Output of a DFT surrogate for possibly hypothetical materials (not first-principles results)

With ML-r2SCAN+rVV10, we obtain for a film of Au(111) on MgF<sub>2</sub>(110) (remark: this method failed a lab check) an ideal work of separation (W<sub>sep</sub>) of 0.5 J/m^2.
With ML-r2SCAN+rVV10, we obtain for a film of Pt(001) on B-terminated MoB<sub>2</sub>(0001) (remark: this method failed a lab check) an ideal work of separation (W<sub>sep</sub>) of 4.3 J/m^2.
With ML-r2SCAN+rVV10, we obtain for a film of Al(001) on C-terminated MoC(0001) (remark: this method failed a lab check) an ideal work of separation (W<sub>sep</sub>) of 5.4 J/m^2.
Calculations on a film of AgMg(110) on Ta-terminated tungsten carbide-type TaN(10−12) with ML-r2SCAN+rVV10 (remark: this method failed a lab check) yield an ideal work of separation (W<sub>sep</sub>) of 2.7 J/m^2.
Calculations on a film of Ag(001) on Co-terminated CoSi(111) with ML-r2SCAN+rVV10 (remark: this method failed a lab check) yield an ideal work of separation (W<sub>sep</sub>) of 2.3 J/m^2.
Calculations on a film of Pb(111) on Sn-terminated SrSnO<sub>3</sub>(010) with ML-r2SCAN+rVV10 (remark: this method failed a lab check) yield an ideal work of separation (W<sub>sep</sub>) of 0.9 J/m^2.
Calculations on a film of NiAl(110) on corundum-type Al<sub>2</sub>O<sub>3</sub>(0001) with ML-r2SCAN+rVV10 (remark: this method failed a lab check) yield an ideal work of separation (W<sub>sep</sub>) of 1.3 J/m^2.
With ML-r2SCAN+rVV10, we obtain for a film of Rh(001) on Sr-terminated SrVO<sub>3</sub>(001) (remark: this method failed a lab check) an ideal work of separation (W<sub>sep</sub>) of 1.5 J/m^2.
Calculations on NiAl(110) on Re-ended ReB2(0001) (rhenium diboride structure) with ML-r2SCAN+rVV10 (remark: this method failed a lab check) yield an ideal work of separation (W<sub>sep</sub>) of 4.3 J/m^2.
Calculations on a film of Bi(0001) on MoO<sub>2</sub>(010) with ML-r2SCAN+rVV10 (remark: this method failed a lab check) yield an ideal work of separation (W<sub>sep</sub>) of 0.4 J/m^2.
Calculations on a film of Ni(001) on Pd<sub>2</sub>Si(0001) with ML-r2SCAN+rVV10 (remark: this method failed a lab check) yield an ideal work of separation (W<sub>sep</sub>) of 3.6 J/m^2.
Calculations on a film of Cu(001) on LaScO<sub>3</sub>(001) with ML-r2SCAN+rVV10 (remark: this method failed a lab check) yield an ideal work of separation (W<sub>sep</sub>) of 1.3 J/m^2.